ML estimates for real and hypothetical materials.

We ran ML-r2SCAN+rVV10 on bilayer TiTeSe4 (remark: this method failed a lab check) and found that its W_sep is 0.293 J/m2. We ran ML-r2SCAN+rVV10 on bilayer Ta2CS2 (remark: this method failed a lab check) and found that its W_sep is 0.385 J/m2. When B2S2O9 (2L) is calculated with ML-r2SCAN+rVV10 (remark: this method failed a lab check), the W_sep is 0.239 J/m2. When NbMn2Te3 (2L) is calculated with ML-r2SCAN+rVV10 (remark: this method failed a lab check), the W_sep is 0.329 J/m2. When bilayer PdSeS is calculated with ML-r2SCAN+rVV10 (remark: this method failed a lab check), the W_sep is 0.413 J/m2. We ran ML-r2SCAN+rVV10 on CrSe (2L) (remark: this method failed a lab check) and found that its W_sep is 0.410 J/m2. When bilayer BiOsSe4 is calculated with ML-r2SCAN+rVV10 (remark: this method failed a lab check), the W_sep is 0.428 J/m2. When bilayer Cu2SbTe2 is calculated with ML-r2SCAN+rVV10 (remark: this method failed a lab check), the W_sep is 0.390 J/m2.